Predictions of a model fitted to DFT for known or invented materials (not simulated directly)

When WSi2(110) with a Pt(111) overlayer is calculated with ML-r2SCAN+rVV10 (remark: this method failed a lab check), the ideal work of separation is 4.78 J/m^2.
We ran ML-r2SCAN+rVV10, averaged at 300 K on LiSbF6 (space group R-3) and found that its average effective mass of holes is 15.7 m_0.
We ran ML-r2SCAN+U and HSE06 on W(AsO4)F (space group Aea2) and found that its total (electronic + ionic) dielectric constant is 11.9.
We ran ML-DFT (LDA) on NaAcP2Se2S4 (space group P-1) and found that its G is 12.9 GPa.
When Cu2TaN3 (space group Cmc21) (temperature: 300 K) is calculated with ML-DFT (r2SCAN), the phonon thermal conductivity of the isotopically pure crystal is 8.5 W/m-K.
When Al4CaB10O16(OH)4 (space group Pnc2) is calculated with ML-hybrid DFT (HSE06), the estimated energy band gap is 7.07 eV.
When the BiSc0.5Lu0.5O3/Sr0.5Ca0.5TiO3 heterojunction, coherently strained to (001)-oriented SrTiO3 is calculated with an ML model of a dielectric-dependent hybrid+SOC (remark: this method failed a lab check), the valence-band offset (BiSc0.5Lu0.5O3 minus Sr0.5Ca0.5TiO3) is 0.91 eV.
We ran ML-r2SCAN with HSE06's shift on 78.1TiO2–17.7HfO2–4.2Y2O3 glass (mol%) (remark: a learned potential made the glass; this method failed a lab check) and found that its estimated Eg (Tauc) is 4.11 eV.
We ran ML-hybrid DFT (HSE06) on the (110) surface of Ta2Ni3Se8 (space group Pbam) (from the bulk band edges) and found that its ionization energy is 5.63 eV.
We ran ML-r2SCAN+rVV10 with HSE06 band edges on Fm-3m Li3Sb(110) on Pa-3 PtAs2(110), fit 2 and found that its valence-band offset (Li3Sb minus PtAs2) is 0.24 eV.
We ran ML-r2SCAN with HSE06 band edges on O-terminated diamond(001) contacted by YGe (remark: this method failed a lab check) and found that its φBn is 3.88 eV.
When Ga(i) diffusion in Li6Gd2Ga3Sb7 (space group F-43m) (ion charge: 3, path: the easiest) is calculated with ML-r2SCAN+rVV10 on a learned potential's paths, the diffusion barrier is 0.66 eV.